Estimates from a network trained on simulations:

AlYTe$_2$ (space group Pm) was studied in ML-DFT-r2SCAN, where its Debye characteristic temperature equals 280 K.